Calculated results with some random noise added

[approximate DFT-HSE06] α-quartz silica [P3221], carbon–carbon defect pair (C_O–C_Si) (remark: C_O–C_Si(+4) may not be converged; the host may rearrange around C_O–C_Si(+4)): (4+/2+) level relative to the valence band maximum = 0.26 eV